{"formula": "a-SiO2/a-HfO2 interface with Nd–Mo oxide interlayer (cation ratio 50:50)", "xc": "ML-r2SCAN meta-GGA", "remark": "a learned potential made the glass; this method failed a lab check; the HfO2 is largely crystalline", "ΔVT [V]": -0.38}
{"formula": "WRh3 on InP(110)", "xc": "ML-r²SCAN with HSE06 band edges", "remark": "this method failed a lab check", "n-type Schottky barrier [eV]": 0.4}
{"formula": "Na in the Ti matrix (T = 550 K)", "xc": "ML-r2SCAN meta-GGA", "grain boundary segregation free energy [eV]": -0.3}
{"formula": "Ca6CuIr", "sg": "Amm2", "xc": "ML-r2SCAN meta-GGA", "bare plasma frequency ωpl [eV]": 2.7}